Surrogate-model predictions

Formula  Method  Separation work [J/m^2]
LiGa(111) (Fd-3m)/Cr<sub>5</sub>B<sub>3</sub>(112) (I4/mcm)  ML-predicted r2SCAN+rVV10  2.7